Estimates, from a fitted model

Each compound, then its ML-estimated high-frequency dielectric constant
ICl5: 4.07
BiAsTeS2: 19.1
Mn0.145Ti0.7Zr0.3Se2: 14.3
AsF3: 2.27
SrMo3O6: 6.7
S0.99O0.01: 4.64
Pb1.83Mg0.2Nb1.8O6.39: 5.7
Al0.91Ga0.09N: 4.22
K0.8Na0.2Cl: 2.26
BaGd2O4: 4.20
In0.15Sn0.85Te: 36.2
LaTlS2 [C2/c]: 6.6
cubic Mg0.98Fe0.02O [No. 225]: 2.97
Hg2MnTe3: 11.9
CsCrNb2O7: 4.23
RbP2S5: 4.18